Learned estimates of DFT results.

With ML-r²SCAN+rVV10, we obtain for ordered Ba₅Ga₄Te₃.₅Se₀.₅S₇ (Imm2) (at 300 kelvin) an isotopically pure lattice thermal conductivity of 1.1 W/(m·K).

Calculations on As₁₂N₂F₁₀ (C2/c) with ML-r²SCAN+rVV10 yield a compression modulus of 14 GPa.

Calculations on Au(001) on MoO3(100) (molybdite structure) with ML-r²SCAN+rVV10 with HSE06 band edges yield an n-type barrier height of 0.4 eV.

Calculations on intermetallic Ni₃Mo₂Rh₃ (Imma) with ML-r2SCAN meta-GGA (remark: without LO-TO splitting) yield a highest phonon wavenumber at q = 0 (without LO–TO splitting) of 275 1/cm.